Estimated by a model fitted to DFT

Se on Ge's site next to interstitial H in SiGe, ordered as zinc blende (the real alloy is random) was studied in ML-predicted HSE06, where its stabilization energy of the pair in Se_Ge(+2) + H_i(-1) → Se_Ge–H_i(+1) equals 1.29 eV. A nearest-neighbor pair of substitutional Sn on the Al sublattice and a F_O substitution in alpha-Al2O3 in R-3c was studied in surrogate HSE06, where its complex binding energy for total charge 0 equals 1.39 eV. Within ML-HSE06, B on Ga's site next to interstitial Fe in wurtzite GaN (remark: shallow levels aren't counted) is found to have a thermodynamic +3/+2 level above the valence band of 0.2 eV. Within estimated HSE06, a complex of an As_O substitution and a Cl_i interstitial in rhombohedral perovskite LaAlO3 (remark: shallow levels aren't counted) is found to have a transition level for -1/-2 relative to the VBM of 3.53 eV. The Al vacancy beside O on the As site in zinc-blende AlAs was studied in ML-predicted HSE06 (remark: shallow levels aren't counted), where its transition level above valence band (0/-1) equals 0.77 eV. Hf in place of one Ga atom paired with Nb replacing a Ga atom in β-Ga2O3 in C2/m was studied in ML-HSE06 (remark: shallow levels aren't counted), where its transition level above valence band (+2/+1) equals 3.17 eV. Within ML-predicted HSE06, a Mg atom occupying an Y site beside substitutional Ca on the Y sublattice in C-type Y2O3 is found to have a pair binding energy at total charge +1 of 0.85 eV. Interstitial O as a nearest neighbour of Ag substituting for Zn in InGaZnO4 in P2/m (an ordered alloy) was studied in ML-predicted HSE06, where its binding energy of the pair in charge state +1 equals 0.38 eV. Co migration by the interstitial mechanism in ZrO2 in P42/nmc (tetragonal, charge +1) was studied in ML-predicted r2SCAN, where its diffusion barrier equals 1.93 eV. A nearest-neighbor pair of Ca in place of one Hf atom and Al substituting for Zr in HfZrO4 in Pc (an ordered alloy) was studied in surrogate HSE06, where its energy gain upon Al_Zr(0) + Ca_Hf(0) → Al_Zr–Ca_Hf(0) equals 1.17 eV. Within ML-predicted HSE06, one Si atom in place of a host S atom paired with the Cl interstitial at nearest-neighbour distance in 2H-MoS2 in P63/mmc is found to have a binding energy (positive if they attract) (Fermi level at the valence band's top) of 1.05 eV. The first-neighbour pair formed by Re on the Si sublattice and interstitial Li in α-quartz SiO2 was studied in ML-estimated HSE06, where its binding energy evaluated at the valence band's top equals -2.14 eV. Within ML-HSE06, substitutional Ga on the O site in the first coordination shell of the As_Hf substitutional defect in hafnon, HfSiO4 (remark: shallow levels aren't counted) is found to have a transition level for -4/-5 relative to the VBM of 6.7 eV. Within ML-predicted HSE06, one Ni atom in an interstitial position paired with an empty As lattice site at nearest-neighbour distance in zinc-blende GaAs in F-43m is found to have a Fermi-level-dependent binding energy at the valence band's top of 0.54 eV. Within ML-HSE06, S on O's site next to interstitial Cr in cuprite Cu2O is found to have a pair binding energy at total charge +1 of 0.04 eV. Within surrogate HSE06, a nickel atom at an interstitial site beside strontium replacing an aluminum atom in wurtzite AlN is found to have a binding energy (positive if they attract) (Fermi level at the valence band's top) of 0.01 eV. Interstitial In atoms in charge state +3 in orthorhombic Si2N2O was studied in estimated r2SCAN, where its activation energy for migration equals 0.96 eV. Br interstitial [+1] in GaSb (zinc-blende) was studied in estimated r2SCAN, where its migration barrier equals 1.03 eV. Within ML-estimated HSE06, Re on Hf's site next to a vacancy of Hf in HfO2 in Pca21 is found to have a binding energy for Re_Hf(+1) + v_Hf(-4) → Re_Hf–v_Hf(-3) of 0.98 eV. Pd substituting Ti and migrating via a Ti vacancy in rock-salt TiC was studied in ML-r2SCAN, where its rate-limiting migration barrier equals 4.92 eV. The Ti_Si substitutional defect immediately neighbouring a single Sn atom replacing Si in β-Si3N4 in P63/m was studied in ML-HSE06 (remark: shallow levels aren't counted), where its E(-1/-2) − E_VBM equals 4.51 eV. Within ML-estimated HSE06, a complex of nitrogen replacing a phosphorus atom and sodium substituting for indium in zinc-blende InP in F-43m is found to have an energy gain upon N_P(0) + Na_In(-1) → N_P–Na_In(-1) of 0.64 eV. Be on interstitial sites in charge state +2 in ZnTe (zinc-blende) was studied in surrogate HSE06, where its rate-limiting migration barrier equals 0.48 eV. Within ML-predicted HSE06, the Mo_In-Mo_In pair in bixbyite In2O3 is found to have a binding energy (positive if they attract) (Mo_In(+2) + Mo_In(+2) → Mo_In–Mo_In(+4)) of -1.11 eV.